README: all listed values are machine-learned estimates of what the stated method would give and should not be cited as calculations or measurements. Some random noise has been added.

The ML-predicted HSE06 result for the binding energy (positive if they attract) (between neutral defects) of the Alᵢ-Tiᵢ complex in anatase titania is about -0.7 eV.
Going by ML-predicted HSE06, the binding energy for neutral pair from neutral constituents (energy released on pairing) for a Li–Re defect pair (Li_Hf–Re_Hf) in monoclinic hafnium oxide (P2₁/c) should be 2.7 eV.
For a system consisting of the Fe interstitial paired with Au replacing Si in hafnon (HfSiO4), the ML-predicted HSE06 binding energy of the complex for neutral defects (isolated defects minus complex) is about 5.8 eV.
Our ML-predicted HSE06 estimate of the complex binding energy (> 0 is attractive) for neutral pair from neutral constituents for Nb_i-Pt_Ca in fluorite calcium difluoride is 4.93 eV.
At the ML-predicted HSE06 level, the binding energy (positive if they attract) (between neutral defects) for Br on the O site next to the Cu interstitial in C-type Sc2O3 is about -0.3 eV.
The ML-predicted HSE06 functional places the pairing energy (isolated neutral defects minus neutral pair, positive if bound) for Hf at a site normally held by Mo directly beside the vanadium adatom in monolayer MoSe2 at 0.99 eV.
With exchange and correlation described by ML-predicted HSE06, the binding energy (positive if they attract) (between neutral defects) for interstitial Au next to interstitial N in HfO2 (Pca21) is 1.7 eV.
The entry for As on Zn's site next to interstitial B in zinc-blende ZnS (F-43m) records the ML-predicted HSE06 binding energy (positive if they attract) (between neutral defects) as 3.14 eV.
Here the binding energy (positive if they attract) (between neutral defects) for a Br–Cr defect pair (Br<sub>O</sub>–Cr<sub>i</sub>) in A-lanthanum oxide is given by ML-predicted HSE06 as 0.1 eV.
Based on ML-predicted HSE06, the complex binding energy for neutral defects (positive if bound) for Re_Sc-Cr_i in cubic scandium oxide (#206) is estimated at 1.02 eV.
At the ML-predicted HSE06 level, the complex binding energy (neutral defects, isolated defects minus complex) for the Si-Sc pair (Si_Al–Scᵢ) in rhombohedral lanthanum aluminum oxide is -0.4 eV.
ML-predicted HSE06 predicts the neutral binding energy (referenced to the two isolated neutral defects, positive if pairing is favoured) for a defect pair in monolayer MoSe2 with an adsorbed Zn atom next to an extra vanadium atom on the monolayer to be 0.7 eV.
For the Co_Mg–V_Mg complex in rock-salt MgO, the Eb (positive = bound) for neutral defects at the ML-predicted HSE06 level of theory is 4.2 eV.
Density functional theory with ML-predicted HSE06 puts the binding energy (positive if they attract) (between neutral defects) for the Sb_S–Co_Mo complex in 2H-moly disulfide at about 1.2 eV.
For the pair binding energy (positive if bound) for neutral pair from neutral constituents of the Cl-Cu pair (Cl_i–Cu_i) in 2H-MoS2, ML-predicted HSE06 yields about 1.1 eV.
Q: What is the ML-predicted HSE06 pairing energy (neutral pair from neutral constituents, energy released on pairing) for the complex formed by vanadium on the silicon site and a boron interstitial defect in alpha-quartz silicon(IV) oxide? A: 2.1 eV.
What does ML-predicted HSE06 give for the binding energy for neutral pair from neutral constituents (isolated defects minus complex) of a defect pair of molybdenum in an interstitial position and niobium in an interstitial position in h-BN? about 1.89 eV.
